Machine-learning estimates, not calculations

According to ML-HSE, a Cu interstitial defect complexed with a Ni interstitial defect in zincblende GeSi (an ordered alloy) (remark: shallow levels aren't counted) has an E(+/−) - E_VBM of 0.93 eV.
At the ML-HSE level, Zr-site La complexed with Zr-site Sn in monoclinic zirconia (remark: shallow levels aren't counted) shows an E(+/0) - E_VBM of 0.4 eV.